Surrogate-model predictions

According to surrogate HSE06, interstitial Cr next to interstitial F in silicon (remark: shallow levels aren't counted) has a +2/0 thermodynamic level (from VBM) of 0.24 eV.

According to surrogate HSE06, Be at a site normally held by Al in the first coordination shell of the N-on-O substitution in α-Al2O3 (remark: shallow levels aren't counted) has a thermodynamic +4/+3 level above the valence band of 0.6 eV.

According to surrogate HSE06, a single O interstitial directly beside the Cr interstitial in wurtzite GaN [P63mc] has a pair binding energy for a Fermi level at mid-gap of 1.14 eV.

According to ML-HSE06, an extra, interstitial H atom paired with an extra, interstitial N atom in rhombohedral perovskite LaAlO3 (remark: shallow levels aren't counted) has a E(+4/+3) − E_VBM of 0.44 eV.

At the surrogate HSE06 level, Ca in place of one Zr atom next to a P atom occupying an O site in monoclinic ZrO2 (remark: shallow levels aren't counted) shows a transition level above valence band (+1/0) of 2.98 eV.

According to ML-estimated HSE06, the 1NN complex of the N-on-As substitution with Cu at an interstitial site in ZB GaAs has a binding energy (positive if they attract) (N_As(0) + Cu_i(-1) → N_As–Cu_i(-1)) of 0.61 eV.

According to surrogate HSE06, N_Si with a neighbouring V_Si, q = +1 in SiC (3C) has a migration barrier of 7.35 eV.

At the ML-estimated HSE06 level, a nearest-neighbor pair of substitutional N on the O sublattice and a N_O substitution in monoclinic HfO2 [P21/c] (remark: shallow levels aren't counted) shows a ε(+2/+1) − E_V of 2.41 eV.

At the ML-predicted r2SCAN level, Ba substituting B and migrating via a B vacancy carrying total charge -4 in BN [F-43m] (zinc-blende) shows a kinetic barrier to long-range diffusion of 3.9 eV.

According to ML-estimated HSE06, a complex of a Br_O substitution and a K interstitial in quartz (SiO2) [P3221] has a reaction energy gain for Br_O(+1) + K_i(+1) → Br_O–K_i(+2) of -0.89 eV.

At the estimated HSE06 level, a complex of one Fe atom in place of a host Hf atom and Ta occupying one Hf site at nearest-neighbour separation in HfZrO4 [Pc] (an ordered alloy) (remark: shallow levels aren't counted) shows a E(0/-1) − E_VBM of 3.11 eV.

At the estimated HSE06 level, substitutional selenium on the oxygen sublattice beside beryllium substituting for scandium in cubic Sc2O3 (remark: shallow levels aren't counted) shows a +3/+1 ionization level above the VBM of 1.44 eV.

According to ML-estimated HSE06, interstitially diffusing Fe in the +3 charge state in AlN [P63mc] (wurtzite) has a kinetic barrier to long-range diffusion of 2.11 eV.

According to ML-estimated HSE06, the nearest-neighbour configuration of Be occupying one In site and an interstitial Be atom in zinc-blende InP has an equilibrium binding energy at mid-gap of 1.15 eV.

According to ML-HSE06, Zr on interstitial sites carrying total charge 0 in CdTe (zinc-blende) has a kinetic barrier to long-range diffusion of 1.14 eV.

According to ML-predicted r2SCAN, Ru_int(+3) in ZnS (zinc-blende) has a migration barrier of 1.24 eV.

At the ML-predicted HSE06 level, a nearest-neighbor pair of Cu in place of one Ga atom and B at a Ga site in beta-Ga2O3 [C2/m] (remark: shallow levels aren't counted) shows a depth of the +1/0 level below the CBM of 3.42 eV.

According to surrogate HSE06, the Li_Ga-Zn_Ga complex in zinc-blende GaSb has a binding energy (Fermi level at the valence band's top) of -0.08 eV.

According to ML-estimated r2SCAN, H_i, q = +1 in zinc-blende BAs has a migration energy of 0.59 eV.

According to surrogate HSE06, the V_In-V_In complex in bixbyite In2O3 [Ia-3] has a pair binding energy at total charge +1 of 1.43 eV.

At the surrogate HSE06 level, one N atom in place of a host O atom as a nearest neighbour of Ga on the O sublattice in wurtzite BeO (remark: shallow levels aren't counted) shows a 0/-1 level, VBM-referenced of 4.78 eV.

At the ML-HSE06 level, Br on O's site next to Si on Hf's site in HfSiO4 [I41/amd] (remark: shallow levels aren't counted) shows a -1/-3 thermodynamic level (from VBM) of 6.4 eV.

At the ML-HSE06 level, a nearest-neighbor pair of a manganese interstitial and a Cl_i interstitial in anatase TiO2 (remark: shallow levels aren't counted) shows a transition level below conduction band (+1/0) of 0.51 eV.

At the estimated r2SCAN level, Pd_int, q = +2 in C [Fd-3m] (diamond-cubic) shows an activation energy for migration of 3.22 eV.

According to ML-estimated r2SCAN, substitutional Pt on the Si sublattice diffusing with a Si vacancy in NiSi (orthorhombic) has a kinetic barrier to long-range diffusion of 1.9 eV.

At the ML-HSE06 level, the Ge vacancy as a nearest neighbour of the Li_Ge substitutional defect in tetragonal GeO2 (remark: shallow levels aren't counted) shows a -5/-6 level relative to the VBM of 2.73 eV.

At the ML-estimated HSE06 level, a nearest-neighbor pair of a Hf_In substitution and arsenic on the oxygen site in InGaZnO4 [P2/m] (an ordered alloy) shows a binding energy with pair and constituents neutral of 1.27 eV.

At the ML-estimated HSE06 level, a single Hf atom replacing Sn as a nearest neighbour of Al occupying one Sn site in rutile SnO2 [P42/mnm] (remark: shallow levels aren't counted) shows a +1/0 level, VBM-referenced of 0.37 eV.

At the ML-HSE06 level, Be on Ga's site next to Mg on In's site in CuAu-I ordered InGaAs2 (an ordered alloy) (remark: shallow levels aren't counted) shows a transition level above valence band (0/-2) of 0.13 eV.

According to ML-estimated HSE06, Cu replacing a Zn atom paired with Re replacing a Zn atom in zincite (ZnO) (remark: shallow levels aren't counted) has a transition level above valence band (+3/+2) of 1.05 eV.

According to ML-estimated HSE06, substitutional Ba on the Zr sublattice paired with La replacing a Zr atom in zircon-type ZrSiO4 has a stabilization energy of the pair in Ba_Zr(+1) + La_Zr(0) → Ba_Zr–La_Zr(+1) of 0.16 eV.

According to estimated HSE06, Br on Ge's site next to P on Ge's site in SiGe, ordered as zinc blende (the real alloy is random) has an energy gain upon Br_Ge(-1) + P_Ge(+1) → Br_Ge–P_Ge(0) of 0.66 eV.